A fitted model's guesses for possibly hypothetical materials (not simulated directly)

crystal	symmetry	method	IP [eV]
(11-1) Y3Sc6In5S21 surface	P1, #1	ML-r2SCAN meta-GGA	6.2